{"compound": "interface of In0.375Al0.1875Ga0.4375As with AlAs, strained to AlAs (001)", "method": "ML-HSE06 + SOC", "remark": "this method failed a lab check", "CBO (second layer relative to the first layer) [eV]": 0.24}
{"compound": "In0.25Ga0.75As0.6875Sb0.3125/In0.3125Ga0.6875Sb on GaAs(001)", "method": "ML-HSE06 + SOC", "remark": "this method failed a lab check", "CBO (second layer relative to the first layer) [eV]": 0.10}
{"compound": "interface of GaAs1−xSbx (x = 0.6875) with Al0.5625Ga0.4375As0.0625Sb0.9375, strained to GaSb (110)", "method": "ML-HSE06 + SOC", "remark": "this method failed a lab check", "CBO (second layer relative to the first layer) [eV]": 0.86}
{"compound": "interface of CdS0.375Se0.5625Te0.0625 with AlxGa1−xSb (x = 0.25), strained to GaSb (110)", "method": "ML-HSE06 + SOC", "remark": "this method failed a lab check", "CBO (second layer relative to the first layer) [eV]": 0.93}
{"compound": "interface of InxGa1−xAs (x = 0.375) with AlxGa1−xAs (x = 0.25), strained to InP (110)", "method": "ML-HSE06 + SOC", "remark": "this method failed a lab check", "CBO (second layer relative to the first layer) [eV]": 0.27}
{"compound": "interface of InxGa1−xAs (x = 0.3125) with InxAl1−xP (x = 0.75), strained to GaAs (001)", "method": "ML-HSE06 + SOC", "remark": "this method failed a lab check", "CBO (second layer relative to the first layer) [eV]": 0.51}
{"compound": "interface of Zn0.75Cd0.1875Mg0.0625S0.125Se0.875 with In0.5Al0.5As0.3125P0.6875, strained to GaAs (001)", "method": "ML-HSE06 + SOC", "remark": "this method failed a lab check", "CBO (second layer relative to the first layer) [eV]": 0.33}
{"compound": "interface of InxGa1−xSb (x = 0.0625) with GaAs1−xSbx (x = 0.8125), strained to Hg0.6875Zn0.3125Se (001)", "method": "ML-HSE06 + SOC", "remark": "this method failed a lab check", "CBO (second layer relative to the first layer) [eV]": -0.15}
{"compound": "interface of Cd0.0625Mg0.9375Se0.6875Te0.3125 with InxGa1−xAs (x = 0.625), strained to In0.625Al0.375As (001)", "method": "ML-HSE06 + SOC", "remark": "this method failed a lab check", "CBO (second layer relative to the first layer) [eV]": -1.16}
{"compound": "interface of AlxGa1−xN (x = 0.5625) with InxAl1−xN (x = 0.25), strained to GaN (0001)", "method": "ML-HSE06 + SOC", "remark": "this method failed a lab check", "CBO (second layer relative to the first layer) [eV]": -0.61}
{"compound": "interface of GaAs with Hg0.375Zn0.625S0.6875Se0.25Te0.0625, strained to GaSb (001)", "method": "ML-HSE06 + SOC", "remark": "this method failed a lab check", "CBO (second layer relative to the first layer) [eV]": -0.05}
{"compound": "interface of Si1−xGex (x = 0.5) with ZnS1−xSex (x = 0.625), strained to Si0.75Ge0.25 (001)", "method": "ML-HSE06 + SOC", "remark": "this method failed a lab check", "CBO (second layer relative to the first layer) [eV]": 0.09}
{"compound": "AlSb/AlAs0.0625Sb0.9375 on InAs(001)", "method": "ML-HSE06 + SOC", "remark": "this method failed a lab check", "CBO (second layer relative to the first layer) [eV]": 0.01}
{"compound": "interface of GaAs1−xSbx (x = 0.5) with InAs1−xPx (x = 0.875), strained to GaSb (001)", "method": "ML-HSE06 + SOC", "remark": "this method failed a lab check", "CBO (second layer relative to the first layer) [eV]": -0.03}
{"compound": "AlP0.4375Sb0.5625/Al0.5625Ga0.4375As on GaAs(001)", "method": "ML-HSE06 + SOC", "remark": "this method failed a lab check", "CBO (second layer relative to the first layer) [eV]": 0.38}
{"compound": "interface of Ge with InP, strained to InP (001)", "method": "ML-HSE06 + SOC", "remark": "this method failed a lab check", "CBO (second layer relative to the first layer) [eV]": 0.20}
{"compound": "interface of CdS1−xTex (x = 0.625) with InAs0.25P0.4375Sb0.3125, strained to CdTe (001)", "method": "ML-HSE06 + SOC", "remark": "this method failed a lab check", "CBO (second layer relative to the first layer) [eV]": -0.51}
{"compound": "interface of Ge with Si0.6875Ge0.28125Sn0.03125, strained to Ge (001)", "method": "ML-HSE06 + SOC", "remark": "this method failed a lab check", "CBO (second layer relative to the first layer) [eV]": -0.48}
{"compound": "interface of Si1−xGex (x = 0.65625) with Si1−xSnx (x = 0.125), strained to Si0.5Ge0.5 (001)", "method": "ML-HSE06 + SOC", "remark": "this method failed a lab check", "CBO (second layer relative to the first layer) [eV]": -0.28}
{"compound": "interface of In0.6875Al0.3125As0.5P0.5 with GaAs, strained to GaAs (001)", "method": "ML-HSE06 + SOC", "remark": "this method failed a lab check", "CBO (second layer relative to the first layer) [eV]": -0.07}
{"compound": "AlAs0.75Sb0.25/GaSb on GaSb(110)", "method": "ML-HSE06 + SOC", "remark": "this method failed a lab check", "CBO (second layer relative to the first layer) [eV]": 0.11}
{"compound": "AlAs0.625Sb0.375/Al0.25Ga0.75As0.375P0.625 on GaAs(001)", "method": "ML-HSE06 + SOC", "remark": "this method failed a lab check", "CBO (second layer relative to the first layer) [eV]": 0.13}
{"compound": "interface of ZnxCd1−xTe (x = 0.1875) with HgTe, strained to InP (001)", "method": "ML-HSE06 + SOC", "remark": "this method failed a lab check", "CBO (second layer relative to the first layer) [eV]": -0.86}
{"compound": "interface of Al0.0625Ga0.9375As0.6875P0.3125 with Si1−xGex (x = 0.5), strained to Ge (110)", "method": "ML-HSE06 + SOC", "remark": "this method failed a lab check", "CBO (second layer relative to the first layer) [eV]": -0.26}